ML-r2SCAN with HSE06 band edges gives N substituting for Se in monoclinic RuPSe (P2_1/c, #14) (remark: further charges may be stable) a transition level above valence band (0/-1) of 0.40 eV. an ML model of a dielectric-dependent hybrid + spin-orbit coupling predicts that the BaxSr1−xZrO3 (x = 0.5)/CaHfO3 heterojunction, pseudomorphic on K0.5Ag0.5NbO3(001) (remark: this method failed a lab check) has a hole barrier from the first layer into the second of -0.04 eV. ML-r2SCAN+rVV10 predicts that monoclinic Ba8PdO2 (C2/m, #12) has a shear modulus of 4.71 GPa. ML-r2SCAN on a learned potential's paths gives migration of the Po vacancy in trigonal Ba3Po2Se (P-3m1, #164) (ion charge: 2, path: the easiest) a migration barrier of 1.73 eV. ML-r2SCAN+rVV10 with HSE06 band edges predicts that N on S's site in AgGdS4 (P4/nbm) (in the growth that favours it most) (remark: further charges may be stable) has a formation energy with Fermi level in mid gap of 3.11 eV. ML-r2SCAN+rVV10 predicts that hexagonal ordered Rb2.5K0.5Bi (P-6m2, #187) (T/K = 300) has an isotopically pure lattice thermal conductivity of 0.41 W/(m K). ML-r²SCAN gives hexagonal Ga8Ni3B4Ir9 (P6/mmm, #191) a shear modulus of 93 GPa. ML-r²SCAN predicts that F in Cu at 400 K has a free energy of segregation to grain boundaries of -1.01 eV.